| formula | space group | theory | estimated energy difference ΔE (absorption onset minus band gap) [eV] |
|---|---|---|---|
| Hg20H22Br2I2N8O4S2 | P-1 | ML-r2SCAN+rVV10 shifted to the HSE06 gap | 0.356 |
| monoclinic Tl2TaO2Cl4 | C2/m, monoclinic | ML-r2SCAN+rVV10 shifted to the HSE06 gap | 0.463 |
| monoclinic Ag2CdSnSeS3 | Cm, monoclinic | ML-r2SCAN shifted to the HSE06 gap | 0.047 |
| orthorhombic Sr2MgSnS5 | Cmc2_1, orthorhombic | ML-r2SCAN+rVV10 shifted to the HSE06 gap | 0.163 |